Estimates, from a fitted model

Columns: ML-estimated H_V [GPa]; ML-estimated Debye temperature θ_D [kelvins]; ML-estimated volume per atom [Å³ per atom]; ML-estimated thermal conductivity [W/(m K)]
AgMg<sub>2</sub> | 1.8 290 19.9 100
Al<sub>2.9285</sub>Ni<sub>1.9675</sub>Cu<sub>0.082</sub>Fe<sub>0.022</sub> | 14 570 13.5 68
IF3 | 1.7 170 17.3 1.1
NaO<sub>12</sub>P<sub>3</sub>S<sub>2</sub> | 3.7 360 13.5 2.2
Na9TmS3N2 | 2.3 360 19.5 1.9
NiSn<sub>2</sub>Y<sub>2</sub>Zr | 4.9 300 23 5.4
PbTe<sub>2</sub>W | 1.5 140 28 1.5
AgGe<sub>3</sub>Si<sub>2</sub>Yb | 4.8 270 19.5 14
Ru5Ge3 | 7.3 350 14.0 5.1
YB5.89N0.01 | 25 700 9.8 43
Co<sub>1.8</sub>Sb<sub>0.2</sub>Pd<sub>0.91</sub>Si<sub>0.93</sub> | 8 350 12.5 12
Ag<sub>3</sub>P | 1.9 200 17.5 26
Nb<sub>3</sub>Rh<sub>0.01</sub>Ge<sub>0.99</sub> | 7.7 300 17.2 13
CoFeNiTi | 3.5 410 12.3 31
CoFeRh | 2.2 360 12.7 55
Cr0.66Sb1.34S3 | 1.5 250 22 1.2
O<sub>7</sub>Pt<sub>3</sub>V<sub>3</sub> | 10 400 10.9 15
Ti0.41Pb0.41Ta0.1Al1.08 | 3.8 300 18.3 10
AgPrS<sub>3</sub>Sr | 2.3 260 24 1.1
As<sub>4</sub>GaPd<sub>3</sub>Sm<sub>2</sub>Yb | 4.8 240 19.7 5.4
Ge<sub>2</sub>Ni<sub>3</sub> | 5.6 380 12.6 14
Al<sub>2</sub>Fe | 6.7 600 13.1 9
Si2N2Te | 9 410 17.0 13
Ge<sub>3</sub>Pt | 4.7 290 17.8 12